Estimates for ideal, clean interfaces

pyrochlore Bi<sub>2</sub>Ir<sub>2</sub>O<sub>7</sub>(100)/cubic YZn(110) junction
functional: surrogate r2SCAN+rVV10
work of separation: 4.34 J/m²